Estimates, from a fitted model

# ML-estimated bulk modulus [GPa]; ML-estimated volume per atom [Å³]; ML-estimated characteristic Debye temperature [K]; ML-estimated melting point [K]; ML-estimated shear modulus [GPa]
Be22Co, 132, 8.22, 1116, 1652, 119
SFRO, 174, 12.33, 404, 1838, 60
Bi0.27Sb0.73, 38.6, 31.8, 173, 756, 19.1
hexagonal P1 Pd1 Rh1 [P-62m], 191, 13.61, 309, 1524, 64
Ba₀.₇Zn₀.₃Fe₂As₂, 74, 19.36, 301, 1486, 41.6
Ca1 Ni1 Se6 Si2, 38.8, 23.4, 226, 1199, 19.1
Ag1 Dy2 H7, 69, 10.14, 344, 1133, 37.2
Ba0.48Sr0.52Ti0.5Zr0.5O3, 148, 13.27, 490, 2288, 96
Ge1 Sb2 Zn1, 57, 28.1, 259, 770, 28.6
Al1 O5 P1 Zn1, 77, 12.44, 485, 1490, 38.9
La₀.₆₁Pr₀.₃₉B₃O₆, 125, 10.55, 561, 1514, 57
BiIrRh, 177, 17.29, 207, 1402, 53
YbIn2Ge, 56, 23.4, 184, 943, 23.1
CrLaP3Sb3Tl3, 49.5, 25.4, 168, 953, 22.4
Co1 Mn1 Re1 Ru1, 241, 13.01, 404, 1794, 130
C2 Pt1, 183, 11.32, 385, 1537, 100
Cd1 Cl1 I1, 20.1, 30.4, 142, 773, 9.6
As4 Cu4 Eu1 Rb1, 51, 20.0, 210, 1209, 23.8
Au1 Ga2 Rh3 Te2, 111, 18.11, 214, 1262, 37.4
NaReO3, 173, 11.36, 474, 1579, 87
Cu20 Pd3 Sn6, 123, 13.98, 281, 1087, 41.8
Ca1 H9 Re1, 29.4, 9.06, 371, 669, 20.7
Hf1 P2 S7, 15.6, 24.8, 210, 992, 11.2
AuO, 82, 14.35, 185, 1020, 22.4